Estimated by a model fitted to DFT

Crystal & Functional & Remark & Interfacial work of separation [J m-2] \\
\hline
WN(0001) (P$\bar{6}$m2)/CaF$_2$(110) (Fm$\bar{3}$m) stack & ML-r2SCAN+rVV10 & this method failed a lab check: work of separation & 0.8 \\
Pd$_4$Se(110) (P$\bar{4}$2$_1$c)/ThN(100) (Fm$\bar{3}$m) stack & ML-r2SCAN+rVV10 & - & 3.6 \\
P-6m2 TaN(10-10) on Fd-3m C(100) & ML-r2SCAN+rVV10 & this method failed a lab check: work of separation & 3 \\
Mo(110) coating on NaCl(001) & ML-r2SCAN+rVV10 & this method failed a lab check: a work of adhesion's change between two substrates & 0.5 \\
hexagonal Mg(101̄1)/hexagonal BaNiO₃(101̄0) interface & ML-r2SCAN+rVV10 & this method failed a lab check: work of separation & 2.5 \\
P3112 V6C5(0001) on C2/c ZnSiO3(100) & ML-r2SCAN+rVV10 & this method failed a lab check: work of separation & 1.2 \\
LaP(100) (Fm$\bar{3}$m)/InSb(100) (F$\bar{4}$3m) stack & ML-r2SCAN+rVV10 & - & 0.7 \\
TiB(001) (Pnma)/Cu$_3$VS$_4$(110) (P$\bar{4}$3m) stack & ML-r2SCAN+rVV10 & this method failed a lab check: work of separation & 2.4 \\
BaCu$_4$S$_3$(011) (Cmcm)/ZnSe(110) (F$\bar{4}$3m) stack & ML-r2SCAN+rVV10 & - & 0.6 \\
MoO$_2$(001) (P4$_2$/mnm)/IrF$_3$(10$\bar{1}$1) (R$\bar{3}$c) stack & ML-r2SCAN+rVV10 & this method failed a lab check: work of separation & 2.5 \\
Fe$_2$B(001) (I4/mcm)/W(100) (Pm$\bar{3}$n) stack & ML-r2SCAN+rVV10 & - & 6.2 \\
Cu$_3$Au(110) (Pm$\bar{3}$m)/SrO(100) (Fm$\bar{3}$m) stack & ML-r2SCAN+rVV10 & this method failed a lab check: work of separation & 1.4 \\
CuAl(001) (C2/m)/TiSe$_2$(0001) (P$\bar{3}$m1) stack & ML-r2SCAN+rVV10 & - & 1.1 \\
Im-3m Cs(111) on P-6m2 NbN(10-10) & ML-r2SCAN+rVV10 & - & 1 \\
Mo(110) coating on TaN-ended ε-TaN-type TaN(0001) & ML-r2SCAN+rVV10 & this method has passed no lab check, and failed one on pairs that react & 3.8 \\
Nb$_2$Se(100) (C2/m)/Pd$_3$Sn(110) (Pm$\bar{3}$m) stack & ML-r2SCAN+rVV10 & - & 2.4 \\
C2/m Ni3Sn4(20-1) on R-3m TlBiTe2(0001) & ML-r2SCAN+rVV10 & this method failed a lab check: work of separation & 0.7 \\
Pm-3m NdZn(100) on P4/mbm YB4(001) & ML-r2SCAN+rVV10 & - & 4 \\
SrCN$_2$(01$\bar{1}$2) (R$\bar{3}$m)/CuGaSe$_2$(101) (I$\bar{4}$2d) stack & ML-r2SCAN+rVV10 & - & 0.6 \\
Fe(110) coating on N-ended Ti$_3$AlN(111) & ML-r2SCAN+rVV10 & this method has passed no lab check, and failed one on pairs that react & 4 \\
Pt$_3$Sn(111) coating on Ti-ended Ti$_3$SiC$_2$(0001) & ML-r2SCAN+rVV10 & this method has passed no lab check, and failed one on pairs that react & 5 \\
CoSi$_2$(111) (Fm$\bar{3}$m)/Pt$_3$Si(11$\bar{1}$) (C2/m) stack & ML-r2SCAN+rVV10 & - & 3.3 \\
Ni$_3$B(001) (Pnma)/VNi$_3$(112) (I4/mmm) stack & ML-r2SCAN+rVV10 & - & 5.3 \\
Co$_2$FeAl(110) (Fm$\bar{3}$m)/InTe(100) (Fm$\bar{3}$m) stack & ML-r2SCAN+rVV10 & - & 1.6 \\